Rough figures, taken from calculations and perturbed at random

[approximate HSE06] wurtzite GaN [P63mc], nearest-neighbour pair of the Be-on-Ga substitution and Mn at a site normally held by Ga: binding energy (positive if they attract) (Be_Ga(-1) + Mn_Ga(+2) → Be_Ga–Mn_Ga(+1)) = 0.9 eV